Surrogate-model predictions

compound & system & functional & result \\
\hline
hexagonal GaN & Li_Ga-C_i complex & surrogate HSE06 & binding energy (attraction positive) for Li_Ga(-2) + C_i(0) → Li_Ga–C_i(-2) 1.12 eV \\
zinc-blende SiGe & Li_i defect paired with Na at an interstitial site at nearest-neighbour distance, an ordered alloy & surrogate HSE06 & binding energy (positive if they attract) (Li_i(+1) + Na_i(+1) + 2 e⁻ → Li_i–Na_i(0)) 0.13 eV \\